Surrogate-model predictions

surrogate HSE06 gives the Ge-on-Hf substitution and an interstitial Zr atom on neighbouring sites in HfZrO4 (space group Pc) (an ordered alloy) (remark: shallow levels aren't counted) a ε(+2/0) above the valence band maximum of 4 eV.
ML-predicted HSE06 predicts that the nearest-neighbour pair of Ag on the Hf sublattice and the V_O defect in monoclinic HfO2 has a binding energy of the pair in charge state +2 of 1.11 eV.
surrogate HSE06 gives Te on Si's site next to interstitial Na in 4H-SiC (remark: shallow levels aren't counted) a +1/0 thermodynamic level (from VBM) of 3.07 eV.
estimated HSE06 predicts that a nearest-neighbor pair of an extra, interstitial O atom and Be substituting for Al in alpha-Al2O3 (space group R-3c) (remark: shallow levels aren't counted) has a transition level above valence band (-1/-3) of 4.81 eV.
estimated HSE06 gives the Hf_Ga-Mn_Ga pair in wurtzite GaN a binding energy (positive if they attract) (Fermi level at mid-gap) of 0.62 eV.
estimated HSE06 predicts that interstitial O directly beside an interstitial Mn atom in diamond cubic Si (space group Fd-3m) has a complex binding energy, Mn_i(+1) + O_i(0) → Mn_i–O_i(+1) of 0.83 eV.
estimated HSE06 predicts that a single C atom replacing As directly beside the Be interstitial in zinc-blende GaAs has a binding energy (positive if they attract) (C_As(-1) + Be_i(+2) → C_As–Be_i(+1)) of 1.09 eV.
ML-HSE06 predicts that P on S's site next to interstitial H in 2H-WS2 (space group P63/mmc) has a binding energy, neutral complex from neutral partners of 2.85 eV.